Within ML-r2SCAN with HSE06 band edges, Zn replacing Ag (Zn_Ag) in tetragonal AgGaSiS4 (#82) (in the growth that favours it most) (remark: further charges may be stable) is found to have an energy of defect formation with the Fermi level at the gap centre of 0.67 eV.
Mg on Ca's site in Ca5Si2N6 (C2/m) (in the growth that favours it most) was studied in ML-r2SCAN with HSE06 band edges (remark: further charges may be stable), where its energy of defect formation with the Fermi level at the gap centre equals 0.47 eV.
Se on P's site in GeP (C2/m) (in the growth that favours it most) was studied in ML-r2SCAN+rVV10 with HSE06 band edges (remark: further charges may be stable), where its energy of defect formation with the Fermi level at the gap centre equals 0.86 eV.
Within ML-r2SCAN with HSE06 band edges, Ti on the Zn site (Ti_Zn) in monoclinic BaZn3TiN4 (#8) (in the growth that favours it most) (remark: further charges may be stable) is found to have an energy of defect formation with the Fermi level at the gap centre of 0.29 eV.
The Al interstitial (Al_i) in orthorhombic DyCuO3 (#62) (in the growth that favours it most) was studied in ML-r2SCAN with HSE06 band edges (remark: further charges may be stable), where its energy of defect formation with the Fermi level at the gap centre equals 2.76 eV.
B replacing Si (B_Si) in tetragonal Cd2SnSiAs4 (#82) was studied in an ML model of the study of a defect (r2SCAN+rVV10, against HSE06's band edges) (remark: further charges may be stable), where its defect formation enthalpy at mid-gap E_F under the growth conditions most favourable to the defect equals 1.32 eV.
Co replacing In (Co_In) in cubic InP (#216) (in the growth that favours it most) was studied in ML-r2SCAN+rVV10 with HSE06 band edges (remark: further charges may be stable), where its energy of defect formation with the Fermi level at the gap centre equals 1.70 eV.
The Ga vacancy (V_Ga) in rhombohedral CdGaPS (#160) (in the growth that favours it most) was studied in ML-r2SCAN+rVV10 with HSE06 band edges (remark: further charges may be stable), where its energy of defect formation with the Fermi level at the gap centre equals 3.10 eV.
Within ML-r2SCAN with HSE06 band edges, Si replacing vanadium (Si_V) in tetragonal AlVO4 (#82) (in the growth that favours it most) (remark: further charges may be stable) is found to have an energy of defect formation with the Fermi level at the gap centre of 1.35 eV.
Within an ML model of the study of a defect (r2SCAN+rVV10, against HSE06's band edges), F on S's site in Mg4Se3S (Pmn21) (remark: further charges may be stable) is found to have a defect formation enthalpy at mid-gap E_F under the growth conditions most favourable to the defect of 0.80 eV.
C replacing As (C_As) in monoclinic Ca3Ge2As4 (#14) (in the growth that favours it most) was studied in ML-r2SCAN with HSE06 band edges (remark: further charges may be stable), where its energy of defect formation with the Fermi level at the gap centre equals 2.38 eV.
Se on the Zn site (Se_Zn) in monoclinic Zn3O2Se (#9) (in the growth that favours it most) was studied in ML-r2SCAN+rVV10 with HSE06 band edges (remark: further charges may be stable), where its energy of defect formation with the Fermi level at the gap centre equals 2.92 eV.